Neural-network predictions for materials that may not exist (not calculations):

[ML-r2SCAN+U+rVV10] MnF3 [P42/mbc] (remark: without LO-TO splitting): highest optical phonon frequency at Γ = 618 cm-1
[ML-DFT (r2SCAN)] HgAl2Te4 [Fd-3m] (remark: without LO-TO splitting): highest optical phonon frequency at Γ = 298 cm-1
[ML-DFT (r2SCAN)] CaCo2Si2 [I4/mmm] (remark: without LO-TO splitting): highest optical phonon frequency at Γ = 402 cm-1
[ML-DFT (r2SCAN)] palladium copper silicide Pd8CuSi2 [C2/m] (remark: without LO-TO splitting): highest optical phonon frequency at Γ = 344 cm-1
[ML-r2SCAN+U] magnesium hafnium molybdenum oxide MgHfMoO6 [P42nm] (remark: without LO-TO splitting): highest optical phonon frequency at Γ = 855 cm-1
[ML-DFT (r2SCAN)] Ca5P3H [P63/mcm] (remark: without LO-TO splitting): highest optical phonon frequency at Γ = 691 cm-1
[ML-r2SCAN+U] iron(III) niobate [Cmcm] (remark: without LO-TO splitting): highest optical phonon frequency at Γ = 904 cm-1
[ML-DFT (r2SCAN)] Zn4H8N4ClF3 [P-1] (remark: without LO-TO splitting): highest optical phonon frequency at Γ = 3703 cm-1